{"formula": "(001)-oriented B2 H2 O5 Sr1 surface", "sg": "No. 63", "xc": "ML-r²SCAN", "ionization potential [eV]": 6.04}
{"formula": "(100)-oriented Al1 Na3 Te3 surface", "sg": "No. 15", "xc": "ML-r²SCAN", "ionization potential [eV]": 4.66}
{"formula": "Na3Ac2RhS6", "sg": "C2/m", "case": "(10-1) surface", "xc": "ML-r²SCAN", "ionization potential [eV]": 4.48}
{"formula": "(100)-oriented Au1 K2 Li1 O2 surface", "sg": "No. 69", "xc": "ML-r²SCAN", "ionization potential [eV]": 2.67}
{"formula": "(100)-oriented ordered BeTe0.5Se0.5 surface", "sg": "No. 33", "xc": "ML-r²SCAN", "ionization potential [eV]": 5.91}
{"formula": "(301)-oriented Cd1 F1 O3 Sb1 surface", "sg": "No. 62", "xc": "ML-r2SCAN+rVV10", "ionization potential [eV]": 7.53}
{"formula": "FeVO4", "sg": "Cmcm", "case": "(112) surface", "xc": "ML-r²SCAN", "ionization potential [eV]": 7.54}
{"formula": "(111)-oriented Cr1 Cs2 F6 In1 surface", "sg": "No. 225", "xc": "ML-r2SCAN+rVV10", "ionization potential [eV]": 4.41}
{"formula": "(10-1)-oriented Li2 Np1 S5 Sr2 surface", "sg": "No. 12", "xc": "ML-r²SCAN", "ionization potential [eV]": 4.85}
{"formula": "(110)-oriented Al1 Rb1 Te2 surface", "sg": "No. 122", "xc": "ML-r2SCAN+rVV10", "ionization potential [eV]": 4.95}
{"formula": "(11-20)-oriented B6 Br1 K3 O10 surface", "sg": "No. 160", "xc": "ML-r2SCAN+rVV10", "ionization potential [eV]": 5.54}
{"formula": "(100)-oriented O12 Sb5 Sc3 surface", "sg": "No. 217", "xc": "ML-r²SCAN", "ionization potential [eV]": 5.41}